Machine-learning estimates, not calculations

Crystal  Method  Remark  Result
tetragonal La₂O₂Te (103) on a hexagonal BaAgP (0001) substrate  ML-r²SCAN+rVV10  -  ideal work of separation (W_sep) 0.48 J m-2
trigonal Co₂AlSi₂ (0001) on an orthorhombic NiGe (101) substrate  ML-r²SCAN+rVV10  -  ideal work of separation (W_sep) 2.83 J m-2
monoclinic TaAs₂ (101̄) on a tetragonal In (001) substrate  ML-r²SCAN+rVV10  -  ideal work of separation (W_sep) 1.03 J m-2
Nb (110) in contact with Si-ended caesium chloride-structured RuSi (111)  ML-r²SCAN+rVV10  this method has passed no lab check, and failed one on pairs that react  separation work 4.05 J m-2
tetragonal ZrSiS (001) on an orthorhombic LaGaO₃ (100) substrate  ML-r²SCAN+rVV10  this method failed a lab check: work of separation  ideal work of separation (W_sep) 0.6 J m-2
tetragonal YB₄ (001) on a tetragonal CoPt (001) substrate  ML-r²SCAN+rVV10  -  ideal work of separation (W_sep) 5.16 J m-2
Pnma PdGe(111) on Pm-3m NiAl(110)  ML-r²SCAN+rVV10  -  ideal work of separation (W_sep) 2.35 J m-2
orthorhombic YSi (010) on an orthorhombic Cu₃PSe₄ (010) substrate  ML-r²SCAN+rVV10  this method failed a lab check: work of separation  ideal work of separation (W_sep) 2.28 J m-2
cubic LiZnP (110) on a tetragonal Bi₂MgO₆ (110) substrate  ML-r²SCAN+rVV10  -  ideal work of separation (W_sep) 3.38 J m-2
tetragonal AgInSe₂ (101) on a tetragonal Ba₂ZrO₄ (110) substrate  ML-r²SCAN+rVV10  -  ideal work of separation (W_sep) 1.11 J m-2
Fd-3m ScNi2(100) on P63/mmc Mg(10-11)  ML-r²SCAN+rVV10  -  ideal work of separation (W_sep) 2.39 J m-2
cubic TbHg (100) on a rhombohedral LaCuO₃ (112̄0) substrate  ML-r²SCAN+rVV10  -  ideal work of separation (W_sep) 5.56 J m-2
tetragonal Ta₂Se (001) on a tetragonal Hf₂Si (001) substrate  ML-r²SCAN+rVV10  -  ideal work of separation (W_sep) 2 J m-2
cubic NdZn (110) on a cubic C (100) substrate  ML-r²SCAN+rVV10  this method failed a lab check: work of separation  ideal work of separation (W_sep) 3.38 J m-2
Pb (001) in contact with anti-CdI2-structured Ta₂C (011̄1)  ML-r²SCAN+rVV10  this method has passed no lab check, and failed one on pairs that react  separation work 1.69 J m-2
monoclinic Ni₃Sn₄ (001) on an orthorhombic VB (010) substrate  ML-r²SCAN+rVV10  -  ideal work of separation (W_sep) 3.31 J m-2